Zn2CuSr2P3 [No. 194] | ML-r2SCAN shifted to the HSE06 gap | lowest photon energy with direct absorption coefficient α_dir ≥ 10 μm⁻¹ 2.64 eV